Machine-learning estimates, not calculations

Compound; Method; Remark; Work of separation [J/m²]
I4/mmm TaNi2(112) on a Fm-3m TiN(100) substrate; ML-r2SCAN+rVV10; -; 2.57
Fm-3m K2Te(110) on Pnma LaFeO3(100); ML-r2SCAN+rVV10; -; 0.87
Fm-3m Pt(111) on Pm-3n V3Ge(100); ML-r2SCAN+rVV10; -; 4.99
Pm-3m VIr3(111) on P-4m2 InGaSb2(100) [zincblende (110)]; ML-r2SCAN+rVV10; this method failed a lab check: work of separation; 2.15
R-3c Al2O3(11-23) on a R-3c CaCO3(10-14) substrate; ML-r2SCAN+rVV10; -; 1.46
Pm-3m PrMg(100) on an Im-3m W(100) substrate; ML-r2SCAN+rVV10; -; 3.24
I4/mcm Hf2Si(001) on Pm-3m LuPd(110); ML-r2SCAN+rVV10; -; 3
Cmcm TaB(010) on a P4mm BaTiO3(100) substrate; ML-r2SCAN+rVV10; this method failed a lab check: work of separation; 3.29
Fd-3m YRh2(111) on P63/mmc Ti2GaN(0001); ML-r2SCAN+rVV10; -; 3.8
I4/mcm Mo2B(101) on an I41/amd MoB(001) substrate; ML-r2SCAN+rVV10; -; 4.97
Pnnm PtGe2(101) on a R-3m NaRhO2(10-14) substrate; ML-r2SCAN+rVV10; this method failed a lab check: work of separation; 1.92
P63/mmc Ru(0001) on a P63mc InN(0001)A substrate; ML-r2SCAN+rVV10; this method failed a lab check: work of separation; 3.47
P6/mmm LaGa2(0001) on a P63mc AlN(11-20) substrate; ML-r2SCAN+rVV10; this method failed a lab check: work of separation; 1.99
Fm-3m SrS(100) on a Fddd Ag2SO4(001) substrate; ML-r2SCAN+rVV10; -; 0.77
Pm-3m Cu3Au(111) on a Pm-3m HoTl(110) substrate; ML-r2SCAN+rVV10; -; 2.49
Fm-3m HfN(100) on a Pmc21 AlGaN2(010) [wurtzite (10-10)] substrate; ML-r2SCAN+rVV10; this method failed a lab check: work of separation; 2.64